At the ML-r2SCAN, quasi-harmonic to first order level, C₁₄H₁₃NOS (P2₁) shows a mean linear thermal expansion at 300 K by r2SCAN of 22.7 10⁻⁶/K. At the ML-HSE06 hybrid DFT level, Th₂SiH₂S (P6̄m2) shows a predicted band gap of 0.06 eV. According to ML-r2SCAN meta-GGA, SnCo₃Mn₂Ba₃P₆ (I4̄m2) has a plasma frequency of 2.33 eV. According to ML-r2SCAN+rVV10, Y2BeO4 (Pnma) has a formation energy of -3.61 eV per atom. According to ML-r2SCAN+rVV10, a-Sn₀.₇₅Ge₀.₂₅O₂ (remark: a learned potential made the glass) has a Young's modulus of 110 GPa. At the ML-r2SCAN+rVV10 with HSE06 band edges level, P-3m1 MgBr2(0001) on Fd-3m Si(110), fit 4 shows a valence offset (film less substrate) of -2.68 eV. According to ML-r2SCAN meta-GGA, Zn₅Te₄O (Imm2) has a mean lattice thermal conductivity with one isotope of each element at 300 K by the Boltzmann equation in r2SCAN of 4.5 W/(m K). According to ML-r2SCAN meta-GGA, AlGe2Se6 (P321) has a shear modulus of 10.1 GPa. At the ML-r2SCAN+rVV10 level, amorphous Si80La13Ta7 oxide (remark: a learned potential made the glass) shows a Young's modulus of 64 GPa. According to ML-r2SCAN+rVV10, MgGaF5 (C2221) has a hole mass of 10.8 m_e. At the ML-r2SCAN meta-GGA level, calcium iridium phosphide (Ca₄Ir₈P₇) (P2₁/m) shows a predicted band gap of 0.00 eV. At the ML model of a dielectric-dependent hybrid with spin–orbit coupling level, La0.5Bi0.5AlO3/K0.5Na0.5TaO3 on La0.5Y0.5ScO3(001) (remark: this method failed a lab check) shows an electron barrier from the first layer into the second of -0.56 eV. According to ML-r2SCAN meta-GGA, amorphous Fe₅₈W₂₄B₁₈ alloy (remark: a learned potential made the glass) has a formation energy of 0.16 eV/atom. At the ML-r2SCAN+rVV10 level, In₂LiS₃Br (Ima2) shows a formation energy of -1.03 eV per atom. According to ML-r2SCAN on a learned potential's paths, oxygen vacancy (V_O) diffusion in lanthanum scandium oxide (LaScO₃) (P2₁) (ion charge: -2, path: the easiest) has a migration barrier of 0.45 eV. At the ML-r2SCAN meta-GGA level, strontium calcium platinum oxide (Sr₂CaPtO₆) (P2₁/c) shows a formation energy of -2.17 eV per atom. At the ML-r2SCAN meta-GGA level, the (1-10) surface of SrZr(PO4)2 (P-1) shows a surface energy of 0.62 J/m². At the ML-HSE06 with spin–orbit coupling level, AlₓGa₁₋ₓN (x = 0.75)/In₀.₁₂₅Al₀.₇₅Ga₀.₁₂₅N, (0001) orientation, at the in-plane lattice constant of GaN (remark: this method failed a lab check) shows a hole barrier from the first layer into the second of -0.06 eV. At the ML-r2SCAN+U level, zinc cobalt tantalum oxide (Zn₂CoTa₂O₈) (C2/c) shows a bulk modulus of 159 GPa. According to ML-r2SCAN with HSE06 band edges, TaRu on α-Ga2O3(0001) (remark: this method failed a lab check) has an electron barrier of 0.43 eV. According to ML-r2SCAN+U, neutral V_C in Ir₂Co₃C₄O₁₂ (Cmce) (C-rich conditions) has a formation energy of 2.96 eV. According to ML-r2SCAN meta-GGA, intermetallic ScRe₉Os₅₀ (Pm) has a shear modulus of 247 GPa. At the ML-r2SCAN+rVV10 level, ZnHf₇Ba₈Se₂₁S₂ (Pna2₁) (calculated at 300 K) shows an isotopically pure lattice thermal conductivity of 0.84 W/(m K). At the ML-HSE06 hybrid DFT level, Te_As in As₂S₃ (P1̄) (remark: further charges may be stable) shows a transition level above valence band (0/-1) of 1.48 eV.